Estimated by a model fitted to DFT

Fd-3m LaRh2(111) on P6/mmm YB2(10-11) by estimated r²SCAN+rVV10 → work per unit area to separate the interface into two free surfaces 2.94 J/m²
P4₁2₁2 Ti₅Si₄(100)/P6/mmm MgB₂(10-10) stack by estimated r²SCAN+rVV10 → work per unit area to separate the interface into two free surfaces 4.38 J/m²
P63/mmc Ru(10-10) on I4/mmm TiAl3(101) by estimated r²SCAN+rVV10 → work per unit area to separate the interface into two free surfaces 4.89 J/m²
CuPd(110) coating on OsO₂(101) by estimated r²SCAN+rVV10 (remark: this method has passed no lab check, and failed one on pairs that react) → reversible work per unit area to separate the interface into two free surfaces 1.99 J/m²
P4/mmm PdHg(101) on Fm-3m TaC(100) by estimated r²SCAN+rVV10 → work per unit area to separate the interface into two free surfaces 1.99 J/m²
Im-3m Ta(111)/P2₁2₁2₁ BeO₂H₂(011) stack by estimated r²SCAN+rVV10 (remark: this method failed a lab check: work of separation) → work per unit area to separate the interface into two free surfaces 1.3 J/m²
Au(001) on N-ended Ti3AlN(111) (antiperovskite structure) by estimated r²SCAN+rVV10 (remark: this method has passed no lab check, and failed one on pairs that react) → reversible work per unit area to separate the interface into two free surfaces 2.48 J/m²
Pm-3m Fe₄N(110)/R3m CsGeI₃(11-20) stack by estimated r²SCAN+rVV10 (remark: this method failed a lab check: work of separation) → work per unit area to separate the interface into two free surfaces 1.02 J/m²
P-3m1 AgScSe₂(10-10)/Cmc2₁ Rb₂Se₃(110) stack by estimated r²SCAN+rVV10 → work per unit area to separate the interface into two free surfaces 0.54 J/m²
I4₁md NbP(001)/P-3m1 BaMg₂Sb₂(0001) stack by estimated r²SCAN+rVV10 (remark: this method failed a lab check: work of separation) → work per unit area to separate the interface into two free surfaces 2.04 J/m²
C2/c CaAl₄O₇(110)/Pna2₁ BeSiN₂(100) stack by estimated r²SCAN+rVV10 → work per unit area to separate the interface into two free surfaces 2.17 J/m²
P-3m1 ZrS₂(0001)/Pbcm PbO(100) stack by estimated r²SCAN+rVV10 → work per unit area to separate the interface into two free surfaces 0.29 J/m²
P4₂/mnm IrO₂(101)/I4/mmm SrGa₄(103) stack by estimated r²SCAN+rVV10 → work per unit area to separate the interface into two free surfaces 2.76 J/m²
Fm-3m Pd(100) on P63/mmc NiSb(10-11) by estimated r²SCAN+rVV10 → work per unit area to separate the interface into two free surfaces 3.53 J/m²
R-3 Mo₃Te₄(01-12)/Fm-3m Ni(100) stack by estimated r²SCAN+rVV10 → work per unit area to separate the interface into two free surfaces 1.42 J/m²
Fm-3m HfO2(110) on R-3c NaNO3(10-11) by estimated r²SCAN+rVV10 → work per unit area to separate the interface into two free surfaces 0.87 J/m²
R-3m Ba3V2O8(01-12) on R-3c RhF3(10-14) by estimated r²SCAN+rVV10 → work per unit area to separate the interface into two free surfaces 1.45 J/m²
Cmcm Nb₂B₃(111)/P6₃/mmc Re(10-11) stack by estimated r²SCAN+rVV10 → work per unit area to separate the interface into two free surfaces 5 J/m²
P6/mmm YSi₂(10-10)/I4/m Ti₄O₅(100) stack by estimated r²SCAN+rVV10 → work per unit area to separate the interface into two free surfaces 1.89 J/m²
Fd-3m YNi₂(111)/I4/mmm HfH₂(101) stack by estimated r²SCAN+rVV10 → work per unit area to separate the interface into two free surfaces 2.42 J/m²
Pd(001) coating on C-terminated Ti₃AlC(111) by estimated r²SCAN+rVV10 (remark: this method has passed no lab check, and failed one on pairs that react) → reversible work per unit area to separate the interface into two free surfaces 4.54 J/m²
Cmcm ZrGe₂(010)/I4/mmm Mn₂Au(001) stack by estimated r²SCAN+rVV10 → work per unit area to separate the interface into two free surfaces 2.91 J/m²
Pm-3m ErMg(111) on Fm-3m PtIn2(110) by estimated r²SCAN+rVV10 → work per unit area to separate the interface into two free surfaces 2.72 J/m²
P4/mmm TaRu(101)/Cmcm TaB(001) stack by estimated r²SCAN+rVV10 → work per unit area to separate the interface into two free surfaces 4.9 J/m²
Pm-3m FeCo(110)/Fm-3m HfO₂(110) stack by estimated r²SCAN+rVV10 (remark: this method failed a lab check: work of separation) → work per unit area to separate the interface into two free surfaces 1.61 J/m²
P-6m2 LiPd(0001)/P-6m2 WN(0001) stack by estimated r²SCAN+rVV10 → work per unit area to separate the interface into two free surfaces 5 J/m²
R-3m Bi(01-12)/Pm-3m BaMoO₃(111) stack by estimated r²SCAN+rVV10 → work per unit area to separate the interface into two free surfaces 1.82 J/m²
P-4m2 CdZnTe₂(100) [zincblende (110)]/Cc Ga₂Se₃(010) stack by estimated r²SCAN+rVV10 → work per unit area to separate the interface into two free surfaces 0.31 J/m²
Re(0001) coating on 4H-structured SiC(11−20) by estimated r²SCAN+rVV10 (remark: this method failed its lab check) → reversible work per unit area to separate the interface into two free surfaces 4.03 J/m²
Fd-3m Fe₃O₄(100)/C2/m BiS₂(10-1) stack by estimated r²SCAN+rVV10 (remark: this method failed a lab check: work of separation) → work per unit area to separate the interface into two free surfaces 1.07 J/m²
P6₃22 Ni₃N(0001)/Fd-3m TiW(111) [bcc (111)] stack by estimated r²SCAN+rVV10 → work per unit area to separate the interface into two free surfaces 5.89 J/m²
Y(0001) coating on ZrN(001) by estimated r²SCAN+rVV10 (remark: this method has passed no lab check, and failed one on pairs that react) → reversible work per unit area to separate the interface into two free surfaces 2.39 J/m²